ML estimates for materials that may not exist (not calculations)

Calculations on V2Zn3 (P4/m) with ML-DFT-r2SCAN yield an Im ε$_{inter}$ at ħω = 5 eV of 9.5.
With ML-DFT-r2SCAN, we obtain for monoclinic Ta$_{2}$AlB (No. 12) an Im ε$_{inter}$ at ħω = 5 eV of 11.7.
With ML-DFT-r2SCAN, we obtain for Ba3Pd4Zn2 (C2/m) an Im ε$_{inter}$ at ħω = 5 eV of 3.81.
With ML-DFT-r2SCAN, we obtain for tetragonal CaAlVCuGe (No. 99) an Im ε$_{inter}$ at ħω = 5 eV of 7.43.